Estimates, from a fitted model

# ML-estimated highest Raman-active frequency [cm⁻¹]; ML-estimated volume per atom [Å³]; ML-estimated melting temperature [kelvins]; ML-estimated formation enthalpy [eV/atom]
Cl3La2 (C2/m): 263, 29.3, 1230, -2.2
K2NaO4V: 868, 16.27, 1156, -2.3
Mn0.2958Co0.1972Fe2.473O4 (Fd-3m): 673, 10.52, 1669, -1.7
B2Mn3S6: 858, 17.75, 1346, -0.80
NSTa (P2_1/c): 703, 14.65, 1953, -1.2
Ge3Zr (I4/mmm): 248, 17.94, 1424, -0.52
ErFeLa3O9Tm: 678, 13.61, 2174, -3.5
Cl2La3Si3: 374, 24.8, 1569, -1.5
Fe3IO8Pb4: 636, 15.94, 1307, -1.4
Au1.26Ni0.74O: 539, 13.51, 1283, -0.42
Au4Br3F34K3Ni2: 648, 15.44, 512, -1.5
K3O4P (Pmn2_1): 1038, 16.55, 1299, -2.5
Ge0.8In0.2: 224, 21.7, 626, 0.05
Eu2In2GeO8 (Pbcn): 748, 12.95, 1852, -2.6
GaN6 (Pm-3m): 2310, 15.62, 459, 0.51
ZrCl22 (Fd-3m): 543, 28.8, 282, -0.60
F3O6Sc3W: 873, 11.81, 1856, -3.5
La3OSc: 295, 26.7, 1581, -1.3
Ba0.01Ca0.99Fe2O5: 711, 11.15, 1518, -2.0
K2RbIn0.82Ce0.18F6: 515, 18.99, 1241, -3.1
Sr6WFeAs2O7: 633, 17.92, 1766, -2.4
CaNi3O12Ti4: 773, 10.07, 1922, -2.7
BaTi4Cu3O12: 743, 10.62, 1755, -2.6
EuGa6: 238, 20.7, 853, -0.36
I6RbTa: 188, 41.9, 686, -0.8
As2Fe2O8Sr: 926, 13.11, 1371, -1.9
GaMgN2Na: 640, 12.30, 1477, -0.67
C3La2O9 (I2_13): 1526, 12.78, 1213, -2.5
BaO6Sr2W: 823, 15.35, 2320, -3.0
F6Rb2Sn: 563, 16.94, 981, -3.0
MgPb2Se6Te: 267, 27.2, 877, -0.47
Ge4N3 (I4/mmm): 638, 14.52, 1017, 0.02